Estimates for ideal, clean interfaces

Fm-3m HfC(100) on P212121 As2O5(100) by surrogate r2SCAN+rVV10 (remark: this method failed a lab check: work of separation) => work of separation 2.31 J/m²
K2PtCl4 (201)/BaSiO3 (001) by surrogate r2SCAN+rVV10 => work of separation 0.32 J/m²
Zr (10-11)/Cu2SnTe3 (010) by surrogate r2SCAN+rVV10 => work of separation 2.39 J/m²
Fm-3m YH2(111) on Pm-3m FeCo(110) by surrogate r2SCAN+rVV10 => work of separation 2.34 J/m²
Co2Al9 (001)/TiSe2 (0001) by surrogate r2SCAN+rVV10 => work of separation 1.11 J/m²
Hf (0001)–Mg-terminated KMgF3 (001) (cubic perovskite type) interface by surrogate r2SCAN+rVV10 (remark: this method failed a lab check: a work of adhesion's change between two substrates) => work of separation 0.88 J/m²
Na2Te (110)/Pb2ZrTiO6 (100) [perovskite (110)] by surrogate r2SCAN+rVV10 => work of separation 0.81 J/m²
Im-3m Ta(111) on I4/mcm TlSe(100) by surrogate r2SCAN+rVV10 (remark: this method failed a lab check: work of separation) => work of separation 2.84 J/m²
Ca (111)/NdZn (111) by surrogate r2SCAN+rVV10 => work of separation 1.62 J/m²
Mo2N (001)/UO3 (100) by surrogate r2SCAN+rVV10 (remark: this method failed a lab check: work of separation) => work of separation 2.57 J/m²
I4/m Nb4N5(001) on Fm-3m TbTe(100) by surrogate r2SCAN+rVV10 => work of separation 1.31 J/m²
Ba3As2O8 (01-12)/Ge (110) by surrogate r2SCAN+rVV10 => work of separation 0.76 J/m²
Fm-3m Cu(111) on Pm-3m TiTc(100) by surrogate r2SCAN+rVV10 => work of separation 3.51 J/m²
NbRh3 (111)/TaN (11-20) (P-62m) by surrogate r2SCAN+rVV10 => work of separation 3.18 J/m²
MgPd (100)/TaN (11-20) (P-6m2) by surrogate r2SCAN+rVV10 => work of separation 3.19 J/m²
TiGa3 (112)/Au (110) by surrogate r2SCAN+rVV10 => work of separation 2.33 J/m²